Read every value below as a machine-learned estimate of what the stated method would give, not as a calculation or measurement. Some random noise has been added.

According to estimated HSE06, the binding energy E_b for neutral defects (positive means attraction) for the As(O)–Cl(O) pair in cubic yttria equals 3.53 eV.
Property: relaxed separation energy per unit area; system: the Na(110)/SrF₂(111) interface after the addition of S impurities at 9.7e14 cm⁻² (remark: not checked against measurements); estimated r2SCAN value: about 0.0 J/m2.
The estimated HSE06 functional places the pair binding energy (neutral defects, > 0 is attractive) for Sc at an interstitial site complexed with a P dopant on a Si site (Sc_i–P_Si) in zincblende SiGe (F-43m, ordered alloy phase) at 0.9 eV.
In the estimated r2SCAN description of one H atom in an interstitial position where ZrIr₃ meets Si(111) (remark: an idealized interface), the segregation energy per dopant atom is about -1.20 eV.
Applied to In on Si's site next to interstitial Ta in zinc-blende SiGe (F-43m, an ordered alloy), estimated HSE06 gives the Eb for neutral pair from neutral constituents (energy released on pairing) as 1.09 eV.
Modelling the vacancy-centred PBi3V cluster in Si (silicon) (remark: all defects neutral) with estimated HSE06, one finds that the cumulative binding energy is 7.17 eV.
Property: full dissociation energy (cost of separating the cluster into a vacancy and individual dopants, all neutral); system: a vacancy with two P and two C on neighbouring lattice sites in diamond-cubic germanium (#227); estimated HSE06 value: 3.6 eV.
The estimated HSE06 pair binding energy (neutral pair from neutral constituents, positive means attraction) for Co on Si's site next to S on Si's site in diamond cubic Si (Fd-3m) is 2.32 eV.
Note that the estimated r2SCAN relaxed interfacial work of separation for the interface between Pt₃Sn(111) and CaF₂(111) containing Si at 9.0 atoms per nm² (remark: not checked against measurements) is 0.1 J/m2.
Checked the estimated HSE06 binding energy for neutral defects (energy cost of separating the pair) for the Mn$_\text{i}$–Pt$_\text{i}$ pair in zinc-blende CdTe (F$\bar{4}$3m) and got 1.9 eV.
Within estimated HSE06, the total vacancy-dopant binding energy for the vacancy-dopant cluster Te2AsV in diamond cubic silicon (No. 227) (remark: all defects neutral) comes to 7.3 eV.
For the binding energy (neutral defects, positive means attraction) of the carbon-boron pair (C_Se–B_i) in zinc-blende ZnSe (F-43m), estimated HSE06 yields 5.2 eV.
The estimated r2SCAN functional places the interface segregation energy for In substituting for Si placed at the GdSi₂ (ThSi2 type)-on-Si(001) interface (remark: an idealized interface) at -1.5 eV.
The predicted Eb for neutral pair from neutral constituents (> 0 is attractive) for Sb on Ge's site next to interstitial vanadium in zinc-blende SiGe (F-43m, an ordered alloy), using estimated HSE06, is about 0.22 eV.
The entry for Cr(110) on YOF(0001) with a sheet density of 3.0e14 F atoms per cm² trapped beneath the film (remark: not checked against measurements) records the estimated r2SCAN relaxed work of adhesion as 0.6 J/m2.
With exchange and correlation described by estimated r2SCAN+rVV10, the relaxed separation work (lower of the values for leaving the impurity on the film or on the substrate) for the Fe(110)/PdCoO₂(01-12) boundary decorated with Cr at a dose of 2.3e14 cm^-2 (remark: this method has passed no lab check, and failed one on pairs that react) is 3.4 J/m2.
This section concerns a vacancy of F next to Pt on Ca's site in CaF2 (Fm-3m), whose binding energy (positive if they attract) (between neutral defects) in estimated HSE06 is about 0.7 eV.
The estimated r2SCAN number for the work of separation (relaxed separated slabs minus the joined interface, per unit area, with the impurity on its preferred side) of a film of Co(0001) on WSi₂(001) with an amount of H equivalent to 1/2 ML at the interface (remark: not checked against measurements) is 2.7 J/m2.
